Surrogate-model predictions

## α-GaN, nearest-neighbor Na_i–Sr_Ga pair
ML-predicted DFT-HSE06 results
remark: shallow levels aren't counted
trap depth E_c − E_t (+/0): 2.87 eV

## hafnium zirconium oxide HfZrO4 (Pc, no. 7), nearest-neighbor Te_O–Ga_Hf pair, alloy in an ordered configuration
ML-DFT-HSE06 results
remark: shallow levels aren't counted
trap depth E_c − E_t (3+/+): 3.89 eV

## baddeleyite-type HfO2, nearest-neighbor W_Hf–P_Hf pair
ML-estimated DFT-HSE06 results
remark: shallow levels aren't counted
trap depth E_c − E_t (-/2-): 0.76 eV

## HfSiO4 (I41/amd, no. 141), nearest-neighbor Zn_Si–Ti_Hf pair
ML-predicted DFT-HSE06 results
remark: shallow levels aren't counted
trap depth E_c − E_t (3-/4-): 0.06 eV

## C (Fd-3m), Be on C's site next to interstitial Ni
ML-predicted DFT-HSE06 results
remark: shallow levels aren't counted
trap depth E_c − E_t (0/-): 3.06 eV

## w-AlN, nearest-neighbor Hf_Al–As_N pair
surrogate DFT-HSE06 results
remark: shallow levels aren't counted
trap depth E_c − E_t (+/0): 1.03 eV

## theta-Al2O3 (C2/m), P on Al's site next to interstitial Co
ML-estimated DFT-HSE06 results
remark: shallow levels aren't counted
trap depth E_c − E_t (+/-): 1.56 eV

## rhombohedral LaAlO3 (R-3c), Na on La's site next to Zn on Al's site
ML-predicted DFT-HSE06 results
remark: shallow levels aren't counted
trap depth E_c − E_t (-/2-): 4.44 eV

## bixbyite In2O3 (Ia-3), Ag on In's site next to N on O's site
surrogate DFT-HSE06 results
remark: shallow levels aren't counted
trap depth E_c − E_t (4+/3+): 2.09 eV

## 4H-SiC (P63mc, no. 186), nearest-neighbor Sc_Si–Ag_Si pair
ML-predicted DFT-HSE06 results
remark: shallow levels aren't counted
trap depth E_c − E_t (3-/4-): 0.22 eV